Ca₃PbS₄ in #12 / ML-HSE06 / estimated VBM–CBM gap 2.96 eV
Cu₂Ge₈O₆Pb₁₃Rh₆Ru₂ in #14 / ML-HSE06 / estimated VBM–CBM gap 0.00 eV
Mn7Cr12FeSi8 in Pmmm / ML-HSE06 / estimated VBM–CBM gap 0.00 eV
CS₂₀Si₉ in #82 / ML-PBE0 / estimated VBM–CBM gap 4.14 eV
Ge₈H₁₈I₂Mg₂N₂ in #14 / ML-HSE06 / estimated VBM–CBM gap 3.42 eV
AuNp₂S₁₄Sb₅ in #186 / ML-HSE06 / estimated VBM–CBM gap 0.90 eV
C₄H₁₂I₄BeN in #28 / ML-HSE06 / estimated VBM–CBM gap 3.13 eV
AsCaK in #129 / ML-HSE06 / estimated VBM–CBM gap 2.22 eV